Approximate values from a learned model for real and hypothetical materials (not simulated directly):

ML-hybrid DFT (HSE06) predicts that a (10$\bar{2}$)-oriented InGa$_3$S$_5$ surface (P2$_1$) (from the bulk band edges) has an ionisation energy of 6.2 eV.
ML-hybrid DFT (HSE06) predicts that a (10$\bar{1}$2)-oriented BaMg$_2$Sb$_2$ surface (P$\bar{3}$m1) (from the bulk band edges) has an ionisation energy of 4.2 eV.
ML-hybrid DFT (HSE06) predicts that a (001)-oriented SiO$_2$ surface (Pbca) (from the bulk band edges) has an ionisation energy of 10.5 eV.
ML-r2SCAN+U predicts that a (21$\bar{3}$0)-oriented SrMnO$_3$ surface (P6$_3$/mmc) (from the bulk band edges) has an ionisation energy of 6.1 eV.
ML-r2SCAN+U gives the (111) surface of Bi2SO5 (P-1) (from the bulk band edges) an ionisation energy of 5.7 eV.
ML-DFT (r2SCAN) predicts that a (11$\bar{1}$)-oriented YNbO$_4$ surface (C2/c) (from the bulk band edges) has an ionisation energy of 5.8 eV.
ML-r2SCAN+U predicts that a (100)-oriented ScTaO$_4$ surface (I4$_1$md) (from the bulk band edges) has an ionisation energy of 7.7 eV.
ML-hybrid DFT (HSE06) predicts that the (101) surface of Si2CO2 (Pnma) (from the bulk band edges) has an ionisation energy of 7.7 eV.
ML-DFT (r2SCAN) predicts that a (110)-oriented johachidolite CaAlB$_3$O$_7$ surface (from the bulk band edges) has an ionisation energy of 8.1 eV.
ML-r2SCAN+rVV10 gives a (001)-oriented LaBr$_3$ surface (Cmcm) (from the bulk band edges) an ionisation energy of 7.3 eV.
ML-DFT (r2SCAN) gives the (101) surface of Rb2Ba2O3 (C2/m) (from the bulk band edges) an ionisation energy of 2.3 eV.
ML-hybrid DFT (HSE06) gives a (102) slab of Y$_2$O$_2$(SO$_4$) (I$\bar{4}$2m) (from the bulk band edges) an ionisation energy of 8.0 eV.